Surrogate-model predictions

| crystal | space group | system | method | migration barrier [eV] |
|---|---|---|---|---|
| corundum aluminum oxide | - | diffusion of interstitial W, q=+1 | ML-r²SCAN | 2.83 |
| β-gallium(III) oxide | - | diffusion of interstitial Fe, q=0 | estimated r²SCAN | 0.24 |
| 3C-silicon carbide | - | diffusion of interstitial W, q=0 | ML-predicted HSE | 2.36 |
| zinc-blende gallium phosphide | - | diffusion of interstitial O, q=-2 | surrogate r²SCAN | 1.78 |
| BAs | F-43m | I migration by the interstitial mechanism, zinc-blende, charge +1 | surrogate r²SCAN | 1.88 |
| ZrSiO4 | I41/amd | Pt migration by the interstitial mechanism, zircon-type, charge +2 | surrogate r²SCAN | 1.06 |
| zinc-blende cadmium telluride | - | diffusion of the La_Cd-V_Cd complex, q=-1 | ML-predicted r²SCAN | 1.46 |
| diamond-cubic carbon | - | diffusion of interstitial O, q=0 | surrogate HSE | 3.38 |